Neural-network predictions for known or invented materials:

ML-r²SCAN gives Ti$_2$MnMgN$_4$ [Cmcm] a cohesive energy of 5.5 eV/atom.
ML-r²SCAN gives ZnPdAg$_2$ [P4/mmm] a cohesive energy of 3.0 eV/atom.
ML-r²SCAN gives Ta2MnPt9 [P4/mmm] a cohesive energy of 6.5 eV/atom.
ML-r²SCAN gives Rh$_3$Ni$_{10}$Cu$_5$Co$_2$ [Pbam] a cohesive energy of 4.6 eV/atom.
ML-r²SCAN predicts that Ca3Tc2As4 [C2/m] has a cohesive energy of 4.2 eV/atom.
ML-r²SCAN gives CrNbMoIr [F-43m] a cohesive energy of 5.9 eV/atom.
ML-r²SCAN predicts that Zn$_4$Ni$_{10}$KSi$_5$ [P4/mmm] has a cohesive energy of 4.1 eV/atom.
ML-r²SCAN predicts that ZnCuPt$_2$Y [I$\bar{4}$m2] has a cohesive energy of 4.9 eV/atom.
ML-r²SCAN gives Nb$_6$V$_5$Re$_4$SbAu [P$\bar{3}$m1] a cohesive energy of 6.1 eV/atom.
ML-r²SCAN predicts that InCu$_5$Ti$_6$ [P2/m] has a cohesive energy of 4.3 eV/atom.
ML-r²SCAN predicts that Au$_3$Co$_4$Ge [Pmmm] has a cohesive energy of 4.0 eV/atom.
ML-r²SCAN predicts that SnAl$_2$ScSrN$_5$ [P2$_1$] has a cohesive energy of 5.2 eV/atom.
ML-r²SCAN+rVV10 gives HfH$_2$Br$_2$ [C2/m] a cohesive energy of 3.9 eV/atom.
ML-r²SCAN gives Cl$_8$H$_8$NaRhO$_{12}$ [Fm$\bar{3}$] a cohesive energy of 3.1 eV/atom.
ML-r²SCAN predicts that Mn2GaNbO6 [Cm] has a cohesive energy of 5.6 eV/atom.
ML-r²SCAN+rVV10 gives MgGe$_3$I$_8$ [R$\bar{3}$m] a cohesive energy of 2.6 eV/atom.